| Compound | Space group | Method | Remark | Result |
|---|---|---|---|---|
| amorphous As27Ge8Te57Se8 | - | ML-r2SCAN+D3 | a learned potential made the glass | formation energy 0.09 eV/atom |
| CuRh(GeSe₄)₂ | C222₁, #20 | ML-HSE06 | - | predicted band gap 0.75 eV |
| chromium manganese tin nitride (CrMn₆SnN₂) | P4/mmm, #123 | ML-r²SCAN | - | formation energy -0.32 eV per atom |
| BaSr₂Ge₆O₁₅ | Cmmm, #65 | ML-r²SCAN | - | mean lattice thermal conductivity with one isotope of each element at 300 K by the Boltzmann equation in r2SCAN 4.0 W/(m K) |